Estimated by a model fitted to DFT

Formula & Functional & Separation work [J m-2] \\
\hline
Cu$_3$VSe$_4$(110) on top of KHgF$_3$(110) & ML-predicted r2SCAN+rVV10 & 0.68 \\